Estimated by a model fitted to DFT

[surrogate hybrid DFT (HSE06)] diamond-cubic Ge, Pd_Ge-Oᵢ pair: binding energy E_b (Pd_Ge⁻ + Oᵢ⁰ ⇌ (Pd_Ge-Oᵢ)⁻, isolated defects minus complex) = 0.46 eV
[estimated hybrid DFT (HSE06)] InGaZnO₄ (P2/m), Se_O-Zr_Ga pair, chemically ordered alloy: binding energy E_b (neutral pair from neutral constituents, isolated defects minus complex) = -0.1 eV
[estimated hybrid DFT (HSE06)] α-Al₂O₃ (R3̄c), N_O-Cᵢ pair: binding energy E_b (N_O⁻ + Cᵢ²⁻ ⇌ (N_O-Cᵢ)³⁻, isolated defects minus complex) = -0.47 eV
[estimated hybrid DFT (HSE06)] zinc-blende SiC, Naᵢ-Oᵢ pair: binding energy E_b (Naᵢ⁺ + Oᵢ⁰ ⇌ (Naᵢ-Oᵢ)⁺, isolated defects minus complex) = 0.59 eV